Li$_2$B$_2$SeO$_3$ (Cm, monoclinic) was studied in ML-DFT (r2SCAN), where its polaronic binding energy of a conduction electron equals 150 meV.